| formula | symmetry | case | theory | result |
|---|---|---|---|---|
| Mg14ZrBi | #38 | - | ML-DFT (r2SCAN) | absorption cross section per unit volume of a small sphere in water from 700 to 1350 nm 2.54 μm²/μm³ |
| CdV2O6 | #62 | (011) facet | ML-DFT (r2SCAN) | estimated electronic band gap of the surface 2.40 eV |